The (110) surface of Fe4Ru (I4/m) was studied in ML-DFT-r2SCAN, where its work function equals 3.98 eV. Within ML-DFT-r2SCAN, Co36Nb37Ni7Si20 glass (remark: a learned potential made the glass; the modulus is about 15% above a fully relaxed glass's) is found to have a Young's modulus of 172 GPa. Within ML-r2SCAN with HSE06 band edges, As vacancy in In3AlAs4 (I-42m) (remark: further charges may be stable) is found to have a transition level above valence band (0/-1) of 0.92 eV. Ba2Mg4Ge3Bi (P-4m2) was studied in ML-DFT-r2SCAN, where its predicted band gap equals 0.00 eV. Within ML-r2SCAN+rVV10, Cs5H2F3 (C2/m) is found to have a hole mass of 4.8 m_e. Sr2YCrO5 (P-421m) was studied in ML-r2SCAN+U, where its formation energy equals -3.14 eV per atom. Within ML-DFT-r2SCAN, YAsS (Cmce) is found to have a formation energy of -1.76 eV per atom. Within an ML model of a learned potential, amorphous Si55Y32Al13 oxide is found to have a density of 3.29 g/cm³. Within ML-r2SCAN with hybrid band edges, the a-Hf0.7Zr0.3O2/1L MoS2 interface (remark: a learned potential made the glass; this method failed a lab check) is found to have an electron barrier of 2.16 eV. Within ML-HSE06 + spin-orbit coupling, an InxGa1−xSb (x = 0.5)/In0.6875Ga0.3125As0.75Sb0.25 heterostructure, pseudomorphic on InAs(001) (remark: this method failed a lab check) is found to have a hole barrier from the first layer into the second of 0.53 eV. Within ML-r2SCAN+rVV10, amorphous Hf0.42Sc0.31Al0.27O0.684N0.684 (remark: a learned potential made the glass) is found to have a density of 6.61 g/cm³. Ba2Mg2Fe4O11 (R-3) was studied in ML-r2SCAN+U (remark: without LO-TO splitting), where its highest zone-center phonon equals 662 cm⁻¹. The (017) surface of HfW2B4 (Immm) was studied in ML-DFT-r2SCAN, where its surface energy equals 2.72 J/m². amorphous S43P9In48 was studied in ML-r2SCAN+rVV10 (remark: a learned potential made the glass), where its density equals 5.06 g/cm³. Within ML-r2SCAN+rVV10, Rh(001) on TiAl-terminated Ti3AlN(111) (remark: this method failed a lab check) is found to have a work of separation of 6.28 J/m². Ge on P's site in CdP4 (P21/c) was studied in ML-DD-RSH-CAM (remark: further charges may be stable), where its transition level above valence band (0/-1) equals 0.00 eV.